Estimates from a network trained on simulations for materials that may not exist.

CsSiNTl4F14 (I-4); ML-DFT-r2SCAN; predicted band gap: 2.42 eV
Al3Sc(111)/Al2O3(11−20) (corundum type); ML-r2SCAN+rVV10 with HSE06 band edges; electron barrier: 2.88 eV
amorphous Si26As10Se64; ML-r2SCAN+D3 (remark: a learned potential made the glass); formation energy: -0.32 eV/atom
PdSb2/InP(110); ML-DFT-r2SCAN; interface energy: 0.82 J/m²